Estimates, from a fitted model

Table. ML-estimated melting point [K].
IrAu2 1641
GdW 1859
HgZn 431
Cu12P4O13 1082
Lu5Br9 1139
Ni3Bi2SO 1040
Rb2ErF5 1178
AsH3SnNOF9 420
ReH12Br7N3 494
TiIn2 1288
AuNO3 412
Zr2Mn2Be3Zn3F24 1013
Rb3ScBr6 953
monoclinic K3LiTi2O6 (C2/c, monoclinic) 1217
orthorhombic Gd0.99Y0.01Pt (Pnma, orthorhombic) 1984
KTl2Cl3 646
arsenic pentachloride (AsCl5) 248
Gd26Ga8In9 1414
Be5Si 1535
Ca7WSe9O28 1140
orthorhombic Gd6InFe2 (Immm, orthorhombic) 1159
CeCs3Br6 984
GdCu3 1170
BaCs2Eu2S5 1535